Hg₃NbF₆ [P-31m]
functional: ML-r²SCAN+rVV10
electronic density of states at the Fermi level N(E_F): 0.10 per eV per atom

K₂Rb₂ReHgH₁₃ [C2/c]
functional: ML-r²SCAN
high-frequency edge of the phonon DOS: 2100 cm-1

RbPt2S3 [R-3m]
functional: ML-r²SCAN
highest zone-center longitudinal optical phonon frequency: 362 cm-1

La₄As₂N₂Te [C2/m]
functional: ML-r²SCAN+rVV10
g(E_F): 0.045 per eV per atom